ordered FeGa0.2Al0.8 (110) (No. 123) by ML-RPBE -> adsorption energy of H by RPBE -0.37 eV
Sn9Ir2N4 (10-12) (No. 165) by ML-r²SCAN -> adsorption energy of H by r2SCAN -0.55 eV
Mn3Bi (Pm-3m), (100) surface by ML-RPBE -> adsorption energy of H by RPBE -0.30 eV
Ra8Bi10O27 (0001) (No. 148) by ML-r²SCAN -> adsorption energy of F by r2SCAN -0.01 eV